In place of calculations or measurements, all entries below give a machine-learned model's estimate of what the named method would yield. Some random noise has been added.

In estimated HSE06, the neutral-state binding energy associated with a complex of a single Li atom replacing Al and Sb substituting for Al at nearest-neighbour separation in α-Al2O3 is 7.55 eV.
Note that the estimated HSE06 binding energy (separated minus paired, all defects neutral) for an interstitial W atom and a single Ta interstitial in adjacent positions in the ZnS lattice is 3.4 eV.
The estimated r2SCAN result for the bulk-to-interface segregation energy of Cl at an interstitial site sitting between the amorphous Tm0.9Zn0.1O1.45 film and the Ge(001) surface (remark: an idealized interface; a learned potential made the glass) is -1.2 eV.
Note that the estimated HSE06 neutral-state binding energy for a complex of La on the Al sublattice and one S atom in place of a host O atom at nearest-neighbour separation in Al2O3 (R-3c) is 0.39 eV.
Estimated r2SCAN predicts the dopant segregation energy (positive if the dopant prefers the semiconductor interior to every interface site) for the F interstitial at an interface site in the Al (fcc)/Si(111) stack (remark: an idealized interface) to be about -2.3 eV.
Estimated HSE06 defect binding energy (pair and separate parts all uncharged, positive means bound) for the N interstitial and substitutional As on the Se site side by side in WSe2 (P63/mmc): -0.1 eV.
According to estimated HSE06, the pair binding energy for the Cu interstitial paired with an interstitial Zn atom at nearest-neighbour distance in SiGe (remark: all defects neutral) equals 0.6 eV.
The short answer is that the estimated HSE06 defect binding energy (pair and separate parts all uncharged, positive means bound) for the Se-on-Sb substitution next to an interstitial Sc atom in GaSb is 0.34 eV.
In estimated r2SCAN, the dopant segregation energy (positive if the dopant prefers the semiconductor interior to every interface site) associated with substitutional C on the Si site in the interfacial region of NbAu2/Si(001) (remark: an idealized interface) is -0.2 eV.
Note on TiN(001) on BaO-ended BaTiO3(001) (cubic perovskite structure) with a sheet density of 1.4e15 Zr atoms per cm² trapped beneath the film (remark: this method failed a lab check: a work of adhesion's change between two substrates): film-substrate work of separation (including relaxation, with the impurity remaining on the surface where it is more stable) with estimated r2SCAN+rVV10 is 1.0 J/m2.
We report the estimated r2SCAN relaxed work of separation (impurity left on the energetically preferred surface) for Zn(0001) on YF3(010) (β-YF3 structure) with 5.4 C atoms per square nanometre between them (remark: not checked against measurements) as 0.2 J/m2.
Note on the Au interstitial bound to a vacant site bordered by three Sb in substitutional positions in germanium: neutral-interstitial binding energy with estimated HSE06 is 3.3 eV.
Using estimated r2SCAN, we find that the segregation energy (energy change on moving the dopant from inside the semiconductor to its most stable interface site) for Nb3Sn (relaxed from COD 1523423) on Si(110) with a single H interstitial at the interface (remark: an idealized interface) is about -1.38 eV.
Checked the estimated r2SCAN interfacial segregation energy for an interstitial N atom at the interface between amorphous Ta0.7Ga0.3O2.2 and Si(001) (remark: an idealized interface; a learned potential made the glass) and got -1.1 eV.
Q: What is the estimated r2SCAN separation energy per unit area (after relaxation, impurity kept on the side that minimizes the energy) for the Rh(111)/rutile-type MgF2(101) interface with 3.9 Al atoms per square nanometre (remark: not checked against measurements)? A: 0.5 J/m2.
The predicted best-site segregation energy for a single S interstitial at the interface that Ge(110) forms with Sc (remark: an idealized interface), using estimated r2SCAN, is -3.58 eV.
Using estimated r2SCAN, we find that the relaxed separation work for α-cristobalite-type SiO2(101) coated with Ru(0001), with 7.3 atoms of C per square nanometre at the boundary (remark: not checked against measurements) is 0.0 J/m².
For the relaxed separation energy per unit area of the Cd(0001)/polar orthorhombic hafnia-type ZrO2(100) interface after the addition of P at 0.20 monolayer coverage (remark: this method failed a lab check: a work of adhesion's change between two substrates), estimated r2SCAN+rVV10 yields about 0.5 J/m².
